Machine-learning estimates, not calculations

crystal, functional, remark, work of separation [J/m²]
ScSe(100) grown on AgAlS2(101), surrogate r2SCAN+rVV10, this method failed a lab check: work of separation, 0.71
Bi2Al4O9(100) grown on Rb2SnCl6(110), surrogate r2SCAN+rVV10, -, 0.17
Ti2InN(0001) grown on GdSb(100), surrogate r2SCAN+rVV10, -, 2.94
I-4 ZnAl2Te4(100) on Fm-3m CrN(100), surrogate r2SCAN+rVV10, -, 0.58
Fe3Al2Si4(001) grown on RbSmS2(0001), surrogate r2SCAN+rVV10, this method failed a lab check: work of separation, 0.35
HoRh(110) grown on Ru2B3(10-12), surrogate r2SCAN+rVV10, -, 3.92
fcc Co(100) grown on Tl(0001), surrogate r2SCAN+rVV10, -, 2.12
ScRh3(110) grown on BaO2(001), surrogate r2SCAN+rVV10, this method failed a lab check: work of separation, 3.16
Al(100) grown on Ag(111), surrogate r2SCAN+rVV10, -, 2.08
NiGe(101) grown on InN(11-20), surrogate r2SCAN+rVV10, this method failed a lab check: work of separation, 2
DyH2(110) grown on TiSi2(010) [Cmcm], surrogate r2SCAN+rVV10, -, 2.35
Fm-3m LaH2(110) on P63/mmc InSe(0001), surrogate r2SCAN+rVV10, this method failed a lab check: work of separation, 1.14
TiSi2(111) [Fddd] grown on tetragonal YSi2(101), surrogate r2SCAN+rVV10, -, 2.1
BaO2(001) grown on CaGeN2(001), surrogate r2SCAN+rVV10, -, 1.03
I4/mmm Ba2ZrS4(001) on P-3m1 La2O2S(0001), surrogate r2SCAN+rVV10, -, 0.6
CuAu(101) bonded to VC(110), surrogate r2SCAN+rVV10, "this method has passed no lab check, and failed one on pairs that react", 3.14
Rh(001) bonded to NbO(110), surrogate r2SCAN+rVV10, "this method has passed no lab check, and failed one on pairs that react", 4.06
ZnGa2O4(100) grown on BaTe3(001), surrogate r2SCAN+rVV10, -, 1.31
Pb(111) bonded to VSi-terminated V3Si(001), surrogate r2SCAN+rVV10, "this method has passed no lab check, and failed one on pairs that react", 2.09
SrHg(100) grown on SrN6(011), surrogate r2SCAN+rVV10, this method failed a lab check: work of separation, 0.73
Mg(10-10) grown on HfMo2(111), surrogate r2SCAN+rVV10, -, 3.42
TiS3(001) grown on GaAs(110), surrogate r2SCAN+rVV10, -, 0.24
P63/mmc Be(0001) on P31c Ge3N4(10-10), surrogate r2SCAN+rVV10, this method failed a lab check: work of separation, 2.49
VRh3(100) grown on Ag2ZnSnS4(103), surrogate r2SCAN+rVV10, this method failed a lab check: work of separation, 3.16